Tl2Se3 in P21/m, monoclinic; ML-hybrid DFT (HSE06); estimated bandgap 0.73 eV
MoS3 in P21/c, monoclinic; ML-DFT (r2SCAN); effective mass of holes 1.89 m_e
V5S8 in C2/m, monoclinic, Vac_S migration, ion charge: -2, path: the easiest; ML-r²SCAN on a learned potential's paths; E_m 1.35 eV
Im-3m Nb(110) on Pm-3m ScPt3(111); ML-r²SCAN+rVV10 (remark: this method failed a lab check); W_sep 4.76 J/m2
Ta2NbSi6 in Fddd, (013) surface; ML-DFT (r2SCAN); surface energy per unit area 2.08 J/m2
Ag2CdSnSe3S in Cm, monoclinic, point defect C_Se; ML-hybrid DFT (HSE06) (remark: further charges may be stable); (0/+) level relative to the valence band maximum 0.22 eV
Nb6ReNi(321) surface in Pm-3, cubic; ML-DFT (r2SCAN); work function Φ 3.80 eV
P4/mbm Nb3B2(110) on Fm-3m LuN(100); ML-r²SCAN+rVV10 (remark: this method failed a lab check); W_sep 2.34 J/m2
SbO2(OH)·H2O in P21; ML-r²SCAN+rVV10; effective mass of holes 6.5 m_e
Cu2Ag7 in I4/mmm, tetragonal; ML-DFT (r2SCAN); Drude plasma energy ħΩ_p 8.48 eV
RuFeZn in P4/nmm, tetragonal; ML-DFT (r2SCAN); Drude plasma energy ħΩ_p 3.57 eV
LaV2O6(IO3) in Pbcm, orthorhombic, point defect N_O; ML-r²SCAN with HSE06 band edges (remark: further charges may be stable); (-/0) level relative to the valence band maximum 1.92 eV
film of LiI(110) (Fm-3m) on TaON(100) (P21/c); ML-r²SCAN+rVV10 with HSE06 band edges; valence band offset of LiI with respect to TaON 1.01 eV
diamond(111)/IrO2 interface; ML-r²SCAN with HSE06 band edges (remark: this method failed a lab check); n-type Schottky barrier height 4.19 eV
anti-bixbyite Mg3P2, point defect O_P; an ML model of the study of a defect (r²SCAN+rVV10, against HSE06's band edges) (remark: further charges may be stable); formation energy of the defect with the Fermi level at mid-gap, under growth conditions that favour it 1.55 eV
K7Zn4InSe8 in Pm, K migration by the interstitial mechanism, charge: 2, path: the easiest; ML-r²SCAN on a learned potential's paths; E_m 0.29 eV